| Crystal | Space group | Functional | Remark | Result |
|---|---|---|---|---|
| a-As0.22Sb0.08Se0.7 | - | an ML model of a learned potential | - | ρ 4.45 g/cm³ |
| I-42m Cu2CdGeTe4(001)/Fd-3m Ge(110) | - | ML-r²SCAN+rVV10 | this method failed a lab check | W_sep 0.79 J m-2 |
| Fdd2 Au2O3(010) on R-3m RbTbSe2(10-14) | - | ML-r²SCAN+rVV10 with HSE06 band edges | 4f levels left out | ΔE_v (film relative to the substrate) -0.78 eV |
| Ti12Cr6C3N13 | I4/mmm | ML-DFT-r2SCAN | - | bulk modulus 265 GPa |